# Neural-network predictions for known or invented materials (not simulated directly)

Co4InZn5 (P4/mmm)
functional: ML-DFT (r2SCAN)
Fermi-level density of states: 0.400 per eV per atom

CaHfAs4 (F-43m, #216)
functional: ML-DFT (r2SCAN)
Fermi-level density of states: 0.317 per eV per atom